{"compound": "a-Hf–Si–Sr–O (16.6 at.% Hf, 15.6 at.% Si, 1.7 at.% Sr and 66.1 at.% O)", "method": "ML-r2SCAN with HSE06's shift", "remark": "a learned potential made the glass; this method failed a lab check", "estimated Tauc-plot optical bandgap [eV]": 6.0}
{"compound": "amorphous Si22Sn15Se63", "method": "ML-r2SCAN with HSE06's shift", "remark": "a learned potential made the glass; this method failed a lab check", "estimated Tauc-plot optical bandgap [eV]": 1.8}
{"compound": "a-TaWSi (atomic ratio Ta:W:Si = 53:6:41)", "method": "ML-r2SCAN with HSE06's shift", "remark": "a learned potential made the glass; this method failed a lab check", "estimated Tauc-plot optical bandgap [eV]": 3.0}
{"compound": "a-Hf–Si–La–O (19.6 at.% Hf, 8.6 at.% Si, 6.2 at.% La and 65.6 at.% O)", "method": "ML-r2SCAN with HSE06's shift", "remark": "a learned potential made the glass; this method failed a lab check", "estimated Tauc-plot optical bandgap [eV]": 5.8}
{"compound": "amorphous Al68Mg15La14Nb3 oxide", "method": "ML-r2SCAN with HSE06's shift", "remark": "a learned potential made the glass; this method failed a lab check", "estimated Tauc-plot optical bandgap [eV]": 5.2}
{"compound": "amorphous La57Pd39Ba4 oxide", "method": "ML-r2SCAN with HSE06's shift", "remark": "a learned potential made the glass; this method failed a lab check", "estimated Tauc-plot optical bandgap [eV]": 3.5}
{"compound": "amorphous Si61B25P14 oxide", "method": "ML-r2SCAN with HSE06's shift", "remark": "a learned potential made the glass; this method failed a lab check", "estimated Tauc-plot optical bandgap [eV]": 8.0}
{"compound": "a-GeSbSe (atomic ratio Ge:Sb:Se = 8:10:82)", "method": "ML-r2SCAN with HSE06's shift", "remark": "a learned potential made the glass; this method failed a lab check", "estimated Tauc-plot optical bandgap [eV]": 1.4}
{"compound": "a-Hf–La–Ti–O (16.9 at.% Hf, 11.3 at.% La, 7 at.% Ti and 64.8 at.% O)", "method": "ML-r2SCAN with HSE06's shift", "remark": "a learned potential made the glass; this method failed a lab check", "estimated Tauc-plot optical bandgap [eV]": 4.5}
{"compound": "a-Hf–Sc–Zr–O–N (26.6 at.% Hf, 5.3 at.% Sc, 3.5 at.% Zr, 57.5 at.% O and 7.1 at.% N)", "method": "ML-r2SCAN with HSE06's shift", "remark": "a learned potential made the glass; this method failed a lab check", "estimated Tauc-plot optical bandgap [eV]": 4.2}
{"compound": "a-AsTe (atomic ratio As:Te = 8:92)", "method": "ML-r2SCAN with HSE06's shift", "remark": "a learned potential made the glass; this method failed a lab check", "estimated Tauc-plot optical bandgap [eV]": 0.5}
{"compound": "amorphous As44Nb42Hf14 oxide", "method": "ML-r2SCAN with HSE06's shift", "remark": "a learned potential made the glass; this method failed a lab check", "estimated Tauc-plot optical bandgap [eV]": 4.3}
{"compound": "a-Ta–La–Hf–O (22.4 at.% Ta, 6.4 at.% La, 1.8 at.% Hf and 69.3 at.% O)", "method": "ML-r2SCAN with HSE06's shift", "remark": "a learned potential made the glass; this method failed a lab check", "estimated Tauc-plot optical bandgap [eV]": 4.8}
{"compound": "a-Hf–Si–Al–O (23.9 at.% Hf, 5.5 at.% Si, 4.8 at.% Al and 65.9 at.% O)", "method": "ML-r2SCAN with HSE06's shift", "remark": "a learned potential made the glass; this method failed a lab check", "estimated Tauc-plot optical bandgap [eV]": 5.7}
{"compound": "amorphous Al48Ti36Hf12Co4 oxide", "method": "ML-r2SCAN with HSE06's shift", "remark": "a learned potential made the glass; this method failed a lab check", "estimated Tauc-plot optical bandgap [eV]": 4.2}
{"compound": "a-B–Hf–O (25.6 at.% B, 12 at.% Hf and 62.4 at.% O)", "method": "ML-r2SCAN with HSE06's shift", "remark": "a learned potential made the glass; this method failed a lab check", "estimated Tauc-plot optical bandgap [eV]": 6.3}
{"compound": "a-Lu–La–Al–O (26 at.% Lu, 7.6 at.% La, 6.4 at.% Al and 60 at.% O)", "method": "ML-r2SCAN with HSE06's shift", "remark": "a learned potential made the glass; this method failed a lab check", "estimated Tauc-plot optical bandgap [eV]": 5.3}
{"compound": "a-AgSeS (atomic ratio Ag:Se:S = 18:77:5)", "method": "ML-r2SCAN with HSE06's shift", "remark": "a learned potential made the glass; this method failed a lab check", "estimated Tauc-plot optical bandgap [eV]": 0.8}
{"compound": "a-SbTeSe (atomic ratio Sb:Te:Se = 12:12:76)", "method": "ML-r2SCAN with HSE06's shift", "remark": "a learned potential made the glass; this method failed a lab check", "estimated Tauc-plot optical bandgap [eV]": 1.0}
{"compound": "amorphous Cu85Li15 oxide", "method": "ML-r2SCAN with HSE06's shift", "remark": "a learned potential made the glass; this method failed a lab check", "estimated Tauc-plot optical bandgap [eV]": 3.2}
{"compound": "amorphous Si66Sr18K10N6 oxide", "method": "ML-r2SCAN with HSE06's shift", "remark": "a learned potential made the glass; this method failed a lab check", "estimated Tauc-plot optical bandgap [eV]": 6.1}
{"compound": "a-Si–La–Al–O (27 at.% Si, 6.6 at.% La, 1 at.% Al and 65.4 at.% O)", "method": "ML-r2SCAN with HSE06's shift", "remark": "a learned potential made the glass; this method failed a lab check", "estimated Tauc-plot optical bandgap [eV]": 6.6}
{"compound": "a-Si–Al–Sc–O (17.9 at.% Si, 16.8 at.% Al, 1.8 at.% Sc and 63.6 at.% O)", "method": "ML-r2SCAN with HSE06's shift", "remark": "a learned potential made the glass; this method failed a lab check", "estimated Tauc-plot optical bandgap [eV]": 6.3}
{"compound": "a-GeSbTeSe (atomic ratio Ge:Sb:Te:Se = 14:36:17:33)", "method": "ML-r2SCAN with HSE06's shift", "remark": "a learned potential made the glass; this method failed a lab check", "estimated Tauc-plot optical bandgap [eV]": 0.7}
{"compound": "amorphous In74Al26 oxynitride with 62% N", "method": "ML-r2SCAN with HSE06's shift", "remark": "a learned potential made the glass; this method failed a lab check", "estimated Tauc-plot optical bandgap [eV]": 1.8}
{"compound": "amorphous Al42Hf33Y25 oxide", "method": "ML-r2SCAN with HSE06's shift", "remark": "a learned potential made the glass; this method failed a lab check", "estimated Tauc-plot optical bandgap [eV]": 5.7}
{"compound": "a-Al–Ta–B–O–N (15.3 at.% Al, 14.9 at.% Ta, 8 at.% B, 41.5 at.% O and 20.4 at.% N)", "method": "ML-r2SCAN with HSE06's shift", "remark": "a learned potential made the glass; this method failed a lab check", "estimated Tauc-plot optical bandgap [eV]": 3.8}
{"compound": "a-Zr–Si–O–N (30.2 at.% Zr, 7.5 at.% Si, 36.1 at.% O and 26.2 at.% N)", "method": "ML-r2SCAN with HSE06's shift", "remark": "a learned potential made the glass; this method failed a lab check", "estimated Tauc-plot optical bandgap [eV]": 3.3}
{"compound": "a-Te–Nb–Pb–O (16.1 at.% Te, 13.9 at.% Nb, 1.6 at.% Pb and 68.5 at.% O)", "method": "ML-r2SCAN with HSE06's shift", "remark": "a learned potential made the glass; this method failed a lab check", "estimated Tauc-plot optical bandgap [eV]": 3.7}
{"compound": "a-SiSeS (atomic ratio Si:Se:S = 31:36:33)", "method": "ML-r2SCAN with HSE06's shift", "remark": "a learned potential made the glass; this method failed a lab check", "estimated Tauc-plot optical bandgap [eV]": 2.9}
{"compound": "a-Ti–Ge–Ta–O (24.5 at.% Ti, 7.3 at.% Ge, 1.3 at.% Ta and 66.9 at.% O)", "method": "ML-r2SCAN with HSE06's shift", "remark": "a learned potential made the glass; this method failed a lab check", "estimated Tauc-plot optical bandgap [eV]": 4.2}
{"compound": "a-GaGeTe (atomic ratio Ga:Ge:Te = 14:14:72)", "method": "ML-r2SCAN with HSE06's shift", "remark": "a learned potential made the glass; this method failed a lab check", "estimated Tauc-plot optical bandgap [eV]": 0.6}